# Machine-learning estimates for possibly hypothetical materials

ML-r2SCAN with HSE06 band edges predicts that zinc incorporated on the lanthanum sublattice (Zn_La) in La3Ti2BSe2O8 [R-3m] (remark: further charges may be stable) has a (0/+) defect level above the top of the valence band of 0.1 eV.

ML-r2SCAN+rVV10 with HSE06 band edges gives P on S's site in AuAsS [Pca21] (remark: further charges may be stable) a (0/+) defect level above the top of the valence band of 0.1 eV.

ML-HSE06 gives selenium incorporated on the bismuth sublattice (Se_Bi) in Ba2MgBi2 [Cmc21] (remark: further charges may be stable) a (0/+) defect level above the top of the valence band of 1.0 eV.

ML-HSE06 gives Ga on Mg's site in MgF2 [P42/mnm] (remark: further charges may be stable) a (0/+) defect level above the top of the valence band of 7.5 eV.

ML-HSE06 gives titanium incorporated on the beryllium sublattice (Ti_Be) in Be2GeSiAs4 [I-4] (remark: further charges may be stable) a (0/+) defect level above the top of the valence band of 0.8 eV.

ML-r2SCAN with HSE06 band edges predicts that fluorine incorporated on the oxygen sublattice (F_O) in PrTaO4 [C2/c] (remark: further charges may be stable; 4f levels left out) has a (0/+) defect level above the top of the valence band of 4.5 eV.

ML-HSE06 gives interstitial O in ZnZrO3 [R-3] (remark: further charges may be stable) a (0/+) defect level above the top of the valence band of 0.9 eV.

ML-HSE06 predicts that an oxygen vacancy (V_O) in Ra2ZnO3 [Pnma] (remark: further charges may be stable) has a (0/+) defect level above the top of the valence band of 2.7 eV.

ML-HSE06 gives iron incorporated on the bismuth sublattice (Fe_Bi) in Hg2Bi2S5 [P-3m1] (remark: further charges may be stable) a (0/+) defect level above the top of the valence band of 0.1 eV.

ML-HSE06 predicts that the calcium self-interstitial (Ca_i) in Ba2CaO3 [I4/m] (remark: further charges may be stable) has a (0/+) defect level above the top of the valence band of 3.9 eV.

ML-HSE06 gives a gallium-on-strontium antisite defect (Ga_Sr) in SrGa2Ge2O8 [P21/c] (remark: further charges may be stable) a (0/+) defect level above the top of the valence band of 2.9 eV.

ML-r2SCAN with HSE06 band edges gives oxygen incorporated on the nitrogen sublattice (O_N) in SrSiN2 [P21/c] (remark: further charges may be stable) a (0/+) defect level above the top of the valence band of 3.4 eV.

ML-r2SCAN with HSE06 band edges predicts that a hydrogen vacancy (V_H) in Cs2PtH6 [Fm-3m] (remark: further charges may be stable) has a (0/+) defect level above the top of the valence band of 2.5 eV.

ML-HSE06 predicts that tellurium incorporated on the arsenic sublattice (Te_As) in As2O5 [P212121] (remark: further charges may be stable) has a (0/+) defect level above the top of the valence band of 3.2 eV.

ML-HSE06 gives interstitial Mn in Mn2O(CN2) [R-3m] (remark: further charges may be stable) a (0/+) defect level above the top of the valence band of 2.0 eV.

ML-HSE06 gives bromine incorporated on the oxygen sublattice (Br_O) in Zn2SnO4 [Cmmm] (remark: further charges may be stable) a (0/+) defect level above the top of the valence band of 2.5 eV.